Properties predicted by machine learning for known or invented materials

[ML-r2SCAN meta-GGA] C5MoTi4 (310) surface (space group #87): vacuum work function = 4.07 eV
[ML-r2SCAN meta-GGA] Ca25In10S30Se6Te4 (space group #164): bulk modulus K = 42.6 GPa
[ML-r2SCAN+D4] AsCrNiS7 (20-1) surface (space group #12): vacuum work function = 5.63 eV
[ML-r2SCAN and r2SCAN+rVV10] Ge2Nb3Sb7Te11 (space group #62): static dielectric constant = 26.8